# Values estimated by a neural network for real and hypothetical materials

Q: What does ML-r2SCAN give for amorphous Al–Ba–O (32.6 at.% Al, 9.2 at.% Ba and 58.2 at.% O) (remark: a learned potential made the glass)?
A: The static dielectric constant is 9.7.

Task: estimate the ML-r2SCAN result for CaSi2 on 3C-SiC(001).
Answer: interface energy 1.62 J/m²

Q: What does ML-r2SCAN give for MgRuGa (space group I4mm, No. 107)?
A: The plasma frequency is 4.32 eV.

Task: estimate the ML-r2SCAN+rVV10 result for BaCaMgSe3 (space group P-3m1).
Answer: shear modulus 25.7 GPa

Q: What does ML-r2SCAN+rVV10 with HSE06 band edges give for Ag$_{2}$SO$_{4}$(001) [Fddd] on GaAs(110) [F-43m]?
A: The valence offset (film less substrate) is -2.02 eV.

Task: estimate the ML-r2SCAN+rVV10 result for NaGaGe$_{10}$S$_{14}$ (space group P6$_{3}$, No. 173) (remark: without LO-TO splitting).
Answer: top optical phonon 394 cm-1

Task: estimate the ML-r2SCAN result for BaCu$_{3}$GaS$_{4}$ (space group P3$_{2}$21, No. 154).
Answer: bulk modulus 70 GPa

Q: What does ML-HSE06+SOC give for the Zn$_{0.625}$Cd$_{0.375}$S$_{0.125}$Se$_{0.875}$/GaSb heterojunction on ZnTe(110) (remark: this method failed a lab check)?
A: The electron barrier from the first layer into the second is 0.67 eV.

Q: What does ML-r2SCAN, quasi-harmonic to first order give for FeBO$_{3}$ (iron borate) (space group R-3c, No. 167)?
A: The mean linear thermal expansion at 300 K by r2SCAN is 6.4 10⁻⁶/K.

Q: What does ML-r2SCAN give for Fr$_{3}$Cu$_{2}$F$_{7}$ (space group I4/mmm, No. 139)?
A: The shear modulus is 17.0 GPa.

Task: estimate the ML-r2SCAN+rVV10 result for C$_{12}$H$_{14}$P$_{2}$NiO$_{4}$ (space group C2/c, No. 15).
Answer: shear modulus 6.3 GPa

Task: estimate the ML model of a dielectric-dependent hybrid+SOC result for Ba0.5Ca0.5HfO3/BaTiO3 on NaNbO3(001) (remark: this method failed a lab check).
Answer: hole barrier from the first layer into the second -0.71 eV

Q: What does ML-r2SCAN give for the (0 0 1) surface plane of La$_{2}$AgRu$_{2}$ (space group C2/c, No. 15)?
A: The adsorption energy of N by r2SCAN is -1.14 eV.

Task: estimate the ML-HSE06 result for Mg$_{2}$VO$_{4}$ (space group C2/m, No. 12).
Answer: electronic permittivity 3.72

Task: estimate the ML-r2SCAN result for Ti$_{5}$MnRu$_{6}$ (space group Immm, No. 71).
Answer: shear modulus 114 GPa

Q: What does ML-RPBE give for the (1 0 5) surface plane of LaPdAu$_{2}$ (space group Immm, No. 71)?
A: The adsorption energy of H by RPBE is -0.10 eV.

Task: estimate the ML-r2SCAN+rVV10 with HSE06 band edges result for a P-on-As antisite ($\mathrm{P_{As}}$) in Ga$_{31}$BiAs$_{8}$P$_{24}$ (space group R3m, No. 160) (remark: further charges may be stable).
Answer: transition level above valence band (0/-1) 1.19 eV

Q: What does ML-r2SCAN give for InO_x-inserted amorphous SiO$_{2}$/HfO$_{2}$ at a cation dose of 10.9×10¹⁴ cm⁻² (remark: a learned potential made the glass; this method failed a lab check; the HfO2 is largely crystalline)?
A: The threshold shift is -0.168 V.

Q: What does ML-r2SCAN give for Sc2Pt (space group Pnma) (remark: without LO-TO splitting)?
A: The top optical phonon is 261 cm-1.

Q: What does ML-r2SCAN give for CaMg4 (space group Immm)?
A: The phonon-limited resistivity at 300 K is 10.4 μΩ cm.

Q: What does ML-r2SCAN give for the (0 1 0) surface plane of GaAu$_{2}$ (space group Cmcm, No. 63)?
A: The work function is 4.70 eV.

Task: estimate the ML-HSE06+SOC result for In0.125Ga0.875P0.75Sb0.25/ZnSe on AlAs0.8125P0.1875(001) (remark: this method failed a lab check).
Answer: hole barrier from the first layer into the second 1.00 eV

Q: What does ML-HSE06+SOC give for In0.25Ga0.75As0.0625Sb0.9375/In0.0625Al0.9375Sb on GaSb(001) (remark: this method failed a lab check)?
A: The hole barrier from the first layer into the second is 0.42 eV.

Q: What does an ML model of a learned potential give for amorphous SbSe (atomic ratio Sb:Se = 27:73)?
A: The density is 5.01 g/cm³.